# Approximate values from a learned model (not simulated directly)

[ML-r2SCAN+rVV10] ZrBe3Ca6Li2O12 (C2/m, monoclinic), (20-1) surface plane: valence band maximum below the vacuum level = 4.8 eV
[ML-r2SCAN+rVV10] Na3InSb2 (P21/c), (10-2) surface: valence band maximum below the vacuum level = 3.4 eV
[ML-r2SCAN+rVV10] Co6GeSb2S16 (P4/nmm, tetragonal), (101) surface plane: valence band maximum below the vacuum level = 5.3 eV
[ML-DFT (r2SCAN)] rubidium niobate (C2/m, monoclinic), (001) surface plane: valence band maximum below the vacuum level = 4.5 eV
[ML-r2SCAN+rVV10] NiAl2Se4 (R-3m), (0001) surface: valence band maximum below the vacuum level = 4.9 eV
[ML-r2SCAN+D4] silicon disulfide (P21/c, monoclinic), (100) surface plane: valence band maximum below the vacuum level = 6.8 eV
[ML-DFT (r2SCAN)] WNiON2 (Pna21, orthorhombic), (010) surface plane: valence band maximum below the vacuum level = 5.9 eV
[ML-DFT (r2SCAN)] SnZn12Mg3Se16 (I-43m, cubic), (310) surface plane: valence band maximum below the vacuum level = 5.3 eV